* MoC [Fm-3m], C migration by the vacancy mechanism, path: the easiest: ML-r2SCAN on a learned potential's paths migration barrier E_m 1.78 eV
* N in Au at 550 K: ML-r2SCAN meta-GGA GB segregation free energy -0.34 eV
* arsenic (01-12)/ML gallium(II) sulfide contact: ML-r2SCAN+rVV10 work of separation without relaxation 0.29 J/m2
* Tb2CuHf4O12 [P-1], (111) surface: ML-r2SCAN meta-GGA surface energy 1.13 J/m2